Estimated by a model fitted to DFT

crystal, method, remark, work of separation [J/m²]
Ce(001)/Sr-ended SrZrO3(010) stack, ML-r2SCAN+rVV10, this method failed a lab check: a work of adhesion's change between two substrates, 1.22
orthorhombic Rb2PtS2(001) covered by tetragonal YB4(001), ML-r2SCAN+rVV10, this method failed a lab check: work of separation, 1.24
rhombohedral MoS2(0001) covered by trigonal SrMg2Bi2(0001), ML-r2SCAN+rVV10, -, 0.38
C2/m TaAs2(10-1) on C2/m NbAs2(20-1), ML-r2SCAN+rVV10, -, 1.37
Pm-3m NbO(100) on Fm-3m Rh(100), ML-r2SCAN+rVV10, -, 5.34
orthorhombic Sr2Sn(001) covered by cubic CoSi2(111), ML-r2SCAN+rVV10, this method failed a lab check: work of separation, 1.63
orthorhombic SiSe2(110) covered by orthorhombic Ru4Si3(001), ML-r2SCAN+rVV10, this method failed a lab check: work of separation, 0.8
tetragonal AgGaS2(101) covered by hexagonal NbN(10-12), ML-r2SCAN+rVV10, this method failed a lab check: work of separation, 2.92
Cmc21 Sr2Nb2O7(010) on F-43m InSb(110), ML-r2SCAN+rVV10, -, 0.26
orthorhombic LaScO3(001) covered by cubic LuPd(110), ML-r2SCAN+rVV10, this method failed a lab check: work of separation, 2.32
monoclinic LaVO4(010) covered by orthorhombic PtSi(101), ML-r2SCAN+rVV10, this method failed a lab check: work of separation, 0.72
cubic V3Ge(100) covered by tetragonal FePt(101), ML-r2SCAN+rVV10, -, 4.22
Pm-3m TiRe(110) on Im-3m Li(100), ML-r2SCAN+rVV10, -, 2.25
tetragonal Cr5B3(112) covered by hexagonal Sr(0001), ML-r2SCAN+rVV10, -, 2.5
monoclinic HfZrO4(001) [ferroelectric hafnia (100)] covered by tetragonal YB4(001), ML-r2SCAN+rVV10, this method failed a lab check: work of separation, 2.32
cubic CrN(100) covered by cubic TaC(100), ML-r2SCAN+rVV10, this method failed a lab check: work of separation, 1.39
L12 HfIr3(111) covered by tetragonal Nb5Si3(101), ML-r2SCAN+rVV10, -, 4.9
Cmcm YGe3(001) on P-62m CaAgP(10-10), ML-r2SCAN+rVV10, this method failed a lab check: work of separation, 1.84
tetragonal NiSi3P4(100) covered by cubic Bi4Si3O12(100), ML-r2SCAN+rVV10, -, 1.4
Fm-3m Co2MnSi(111) on P4/mmm TiAl(110), ML-r2SCAN+rVV10, -, 4.13
P63/mmc BaAgSb(0001) on R-3c AlF3(0001), ML-r2SCAN+rVV10, -, 0.97
hexagonal TaSi2(0001) covered by hexagonal Sc5Si3(0001), ML-r2SCAN+rVV10, -, 3.13
C2/c Pd5B2(201) on P-6m2 TaN(11-20), ML-r2SCAN+rVV10, -, 3.28
rhombohedral CsICl2(10-11) covered by monoclinic HfSe3(10-1), ML-r2SCAN+rVV10, -, 0.28